{"formula": "monoclinic Sn₂Ti₆ON", "sg": "C2/m", "xc": "ML-r2SCAN", "intraband plasma frequency [eV]": 2.40}
{"formula": "Na3Ni3Te2Se8S6", "sg": "R3m", "xc": "ML-r²SCAN+rVV10", "intraband plasma frequency [eV]": 1.24}
{"formula": "tetragonal Pt₂Pd₄In₁₅Zn₃Sc₂₄", "sg": "P4mm", "xc": "ML-r2SCAN", "intraband plasma frequency [eV]": 2.35}
{"formula": "orthorhombic Cu₄Zr₂TmGe₄", "sg": "Fmmm", "xc": "ML-r2SCAN", "intraband plasma frequency [eV]": 3.17}
{"formula": "orthorhombic In₂Co₂Zr₃", "sg": "Cmmm", "xc": "ML-r2SCAN", "intraband plasma frequency [eV]": 2.76}
{"formula": "triclinic As₂Zn₃Al", "sg": "P1", "xc": "ML-r2SCAN", "intraband plasma frequency [eV]": 1.95}
{"formula": "HfGaB", "sg": "P-6m2", "xc": "ML-r2SCAN", "intraband plasma frequency [eV]": 3.37}
{"formula": "trigonal Hf₂InBa₃O₉", "sg": "P-3m1", "xc": "ML-r2SCAN", "intraband plasma frequency [eV]": 1.38}
{"formula": "orthorhombic Zr₂La", "sg": "Cmcm", "xc": "ML-r²SCAN, from the Fermi surface", "⟨ħω_p⟩ [eV]": 3.26}
{"formula": "tetragonal Al₈MnSc₂", "sg": "P4/mmm", "xc": "ML-r2SCAN", "intraband plasma frequency [eV]": 3.48}
{"formula": "CrAu12Pt3", "sg": "P4/mmm", "xc": "ML-r2SCAN", "intraband plasma frequency [eV]": 5.57}
{"formula": "hexagonal PbZnBa", "sg": "P6₃mc", "xc": "ML-r2SCAN", "intraband plasma frequency [eV]": 1.15}